Crystal, Space group, Functional, Remark, Estimated E_onset − Eg [eV]
RbKSr2Bi2 intermetallic, P4mm, ML-r²SCAN+rVV10 shifted to the HSE06 gap, -, 0.328
K2Zn3(TeO3)4, C2/c, ML-r²SCAN shifted to the HSE06 gap, -, 0.042
KNa4I5 (potassium sodium iodide), Immm, ML-r²SCAN shifted to the HSE06 gap + spin-orbit coupling, -, 0.057
Np14U2Al4C5S35, I4/m, ML-r²SCAN shifted to the HSE06 gap, -, 0.070
CaLa2TeO7, P21/c, ML-r²SCAN shifted to the HSE06 gap, -, 0.345
Rb2TlVO4 (rubidium thallium vanadium oxide), Pmmn, ML-r²SCAN shifted to the HSE06 gap, -, 0.078
CrO3 (chromium oxide), Pbcm, ML-r²SCAN shifted to the HSE06 gap, -, 0.136
Rb2Na3AuP2 (rubidium sodium gold phosphide), P63/mmc, ML-r²SCAN+rVV10 shifted to the HSE06 gap, -, 0.529
CsSrTiBr6 (cesium strontium titanium bromide), C2, ML-r²SCAN+U+rVV10 shifted to the HSE06 gap, -, 0.506
NaTaH2F8, P-1, ML-r²SCAN+rVV10 shifted to the HSE06 gap, -, 0.107
C14H10N4, P-1, ML-r²SCAN+rVV10 shifted to the HSE06 gap, -, 0.087
Ca4Pm2S6O25, P-3, ML-r²SCAN shifted to the HSE06 gap, 4f levels left out, 0.139